# Learned estimates of DFT results for possibly hypothetical materials

Compound & Space group & System & Functional & Remark & Result \\
\hline
amorphous Si95B5 oxynitride with 92% N & - & - & ML-r2SCAN+rVV10 & a learned potential made the glass & dens. 3.0 g cm⁻³ \\
Hf$_3$Co$_4$P$_4$ & #71 & (010)-oriented surface & ML-r2SCAN & - & workfunction 4.2 eV \\
LiPdSn & #129 & (001)-oriented surface & ML-r2SCAN & - & E$_{ad}$ of F using r²SCAN -1.6 eV \\
Co–B–P amorphous alloy (73 at.% Co, 6 at.% B and 21 at.% P) & - & - & ML-r2SCAN & a learned potential made the glass & dens. 7.9 g cm⁻³ \\
Zn(0001)/SrO-terminated cubic perovskite-structured SrTiO$_3$(001) & - & - & ML-r2SCAN+rVV10 with HSE06 band edges & - & Schottky barrier to the conduction band 0.8 eV \\
C18H18I2F4N2Ir & C2/c & - & ML-r2SCAN+rVV10 & - & hole eff. mass 13 mₑ \\
Tl$_3$TaSe$_2$ & #160 & - & ML-r2SCAN+rVV10 & - & estimated energy gap 0.0 eV \\
BAs(111)B with a TbMg(100) overlayer & - & - & ML-r2SCAN+rVV10 & this method failed a lab check & interfacial work of separation 3.3 J/m² \\
Fe$_5$Ni$_2$ & #166 & (10-17)-oriented surface & ML-r2SCAN+rVV10 & - & workfunction 4.7 eV \\
amorphous Si75Sr13Mg12 oxynitride with 14% N & - & - & ML-HSE06 & a learned potential made the glass & estimated electronic band gap taking tail states into account 4.7 eV \\
a-Hf-Al-O-N (cation ratio Hf:Al = 76:24, N/(N+O) = 0.1) & - & - & ML-r2SCAN+rVV10 & a learned potential made the glass & formation energy relative to the pure elements -3.4 eV/atom \\
MnFeGe & #164 & - & ML-r2SCAN & - & bare plasma frequency ω$_{pl}$ 3.9 eV \\
a-NbGaTiO$_x$ (Nb:Ga:Ti = 77:16:7) & - & - & ML-r2SCAN+rVV10 & a learned potential made the glass & dens. 4.2 g cm⁻³ \\
n = 3 Ruddlesden–Popper Sr$_4$Ti$_3$O$_{10}$ & - & Sb$_\text{Ti}$ & an ML model of the study of a defect (r2SCAN, against HSE06's band edges) & further charges may be stable & defect formation enthalpy at mid-gap E$_F$ under the growth conditions most favourable to the defect -1.1 eV \\
In$_x$Ga$_{1-x}$As (x = 0.1875)/Al$_x$Ga$_{1-x}$As (x = 0.5625) heterojunction (substrate: GaSb(110)) & - & - & ML-HSE06+SOC & this method failed a lab check & valence band offset (In$_{0.1875}$Ga$_{0.8125}$As relative to Al$_{0.5625}$Ga$_{0.4375}$As) 0.2 eV \\
PtTe/ML MoSi$_2$N$_4$ & - & - & ML-r2SCAN+rVV10 & - & unrelaxed W$_{sep}$ 0.3 J/m² \\
In0.6875Al0.3125P/Ge on GaAs(001) & - & - & ML-HSE06+SOC & this method failed a lab check & conduction band offset (Ge relative to In$_{0.6875}$Al$_{0.3125}$P) -0.3 eV \\
amorphous Si56H35N9 at 1.890 g/cm³ & - & - & ML-r2SCAN+rVV10 & a learned potential made the glass & formation energy relative to the pure elements 0.0 eV/atom \\
SrMg5Sb4 & P-3m1 & Mg on Sr's site, in the growth that favours it most & ML-r2SCAN+rVV10 with HSE06 band edges & further charges may be stable & midgap formation energy 0.2 eV \\
Na$_2$CaPdV$_2$O$_8$ & #2 & (010)-oriented surface & ML-r2SCAN+U & - & surface energy σ 0.6 J/m² \\
Ga$_2$GeS$_4$ & #12 & (20-1)-oriented surface & ML-r2SCAN+rVV10 & - & surface energy σ 0.2 J/m² \\
Ca$_2$Nb$_2$O$_7$ & #36 & - & ML-r2SCAN & - & ΔH$_f$ -3.2 eV/atom \\
Sb(0001)/fluorite-structured BaF$_2$(110) & - & - & ML-r2SCAN+rVV10 with HSE06 band edges & - & Schottky barrier to the conduction band 4.9 eV \\
In$_{0.8125}$Ga$_{0.1875}$As$_{0.0625}$P$_{0.9375}$/Al$_x$Ga$_{1-x}$As (x = 0.6875) heterojunction (substrate: GaAs(001)) & - & - & ML-HSE06+SOC & this method failed a lab check & valence band offset (In$_{0.8125}$Ga$_{0.1875}$As$_{0.0625}$P$_{0.9375}$ relative to Al$_{0.6875}$Ga$_{0.3125}$As) 0.1 eV \\